{"compound": "TlCl2I", "space_group": "Immm", "method": "ML-r2SCAN+rVV10 shifted to the HSE06 gap", "index of refraction n for 589 nm light": 2.44}